Rough figures, taken from calculations and perturbed at random

approximate HSE06 gives the first-neighbour pair formed by the O vacancy and a single S atom replacing O in monoclinic HfO2 (remark: a level of S_O–v_O may be missing) a transition level above valence band (+1/0) of 3.66 eV.
approximate HSE06 gives Sc vacancy in bixbyite Sc2O3 (remark: the host may rearrange around v_Sc(+1)) a position of the +1/0 level above the VBM of 0.23 eV.
approximate HSE06 predicts that the Ga_Si-Si_C pair in 4H-SiC in P63mc (remark: Ga_Si–Si_C(+1) can rearrange into a lower defect; Ga_Si–Si_C can rearrange into a lower defect) has a +1/0 level relative to the VBM of 0.26 eV.
approximate HSE06 predicts that Mg occupying one Ga site next to Sn occupying one Ga site in monoclinic Ga2O3 has a +1/0 charge-state transition energy above the VBM of 0.77 eV.
approximate HSE06 predicts that C at an interstitial site paired with Bi at a site normally held by Si at nearest-neighbour distance in diamond cubic Si in Fd-3m (remark: the host may rearrange around Bi_Si–C_i(0); the host may rearrange around Bi_Si–C_i(-1)) has a ε(0/-1) above the valence band maximum of 0.71 eV.
approximate HSE06 gives the first-neighbour pair formed by the Si vacancy and the V_O defect in ZrSiO4 in I41/amd (remark: v_O–v_Si(+2) can rearrange into a lower defect; the host may rearrange around v_O–v_Si(+2); the host may rearrange around v_O–v_Si(+1); v_O–v_Si can rearrange into a lower defect) a transition level above valence band (+2/+1) of 1.35 eV.